Machine-learning estimates for materials that may not exist.

Q: What does ML-DFT-r2SCAN give for the CaPb3/Cd2SeTe(001) contact?
A: The interface energy is -0.83 J/m².

Q: What does ML-DFT-r2SCAN give for the scandium(III) telluride (01-15) surface (R-3m) (from the bulk band edges)?
A: The ionization energy is 5.17 eV.

Q: What does ML-DFT-HSE06 give for Rb2LaSbS4 (R-3m)?
A: The predicted band gap is 2.08 eV.

Q: What does ML-DFT-r2SCAN give for the Mo2N/SiGe(110) contact?
A: The interface energy is 1.13 J/m².

Task: estimate the ML-r2SCAN+rVV10 result for amorphous Al78Ge22 oxide (remark: a learned potential made the glass).
Answer: density 3.62 g/cm³

Task: estimate the ML-DFT-r2SCAN result for YTa2CrC4 (P2/m).
Answer: predicted band gap 0.00 eV

Q: What does ML-r2SCAN+rVV10 give for TiIrTe4 (P2/m)?
A: The shear modulus is 18.4 GPa.

Task: estimate the ML-DFT-r2SCAN result for Ce2SnO2 (I4/mmm).
Answer: formation energy -2.74 eV per atom